Estimates from a network trained on simulations.

Within ML-r2SCAN, trigonal Tb₆CuSi₂S₁₄ [P3, no. 143] (remark: without LO-TO splitting) is found to have a highest zone-center phonon frequency of 572 cm⁻¹.
triclinic LaTiVO₆ [P1̄, no. 2] was studied in ML-r²SCAN+rVV10 (remark: without LO-TO splitting), where its highest zone-center phonon frequency equals 868 cm⁻¹.
MgNi4O5 [P63/mmc] was studied in ML-r²SCAN+U (remark: without LO-TO splitting), where its highest zone-center phonon frequency equals 602 cm⁻¹.
Within ML-HSEsol, tetragonal BaGe₂P₂ [P4₂mc, no. 105] (remark: without LO-TO splitting) is found to have a highest zone-center phonon frequency of 377 cm⁻¹.
Within ML-r2SCAN, monoclinic RbZn₂VMoO₈ [C2/c, no. 15] (remark: without LO-TO splitting) is found to have a highest zone-center phonon frequency of 990 cm⁻¹.
Within ML-r²SCAN+rVV10, tetragonal CdZnSe₂ [I4̄2d, no. 122] (remark: without LO-TO splitting) is found to have a highest zone-center phonon frequency of 218 cm⁻¹.
orthorhombic BeAt₂ [Ibam, no. 72] was studied in ML-r²SCAN+rVV10 (remark: without LO-TO splitting), where its highest zone-center phonon frequency equals 473 cm⁻¹.
Within ML-r²SCAN+U+rVV10, hexagonal AgMnBr₃ [P6₃/mmc, no. 194] (remark: without LO-TO splitting) is found to have a highest zone-center phonon frequency of 212 cm⁻¹.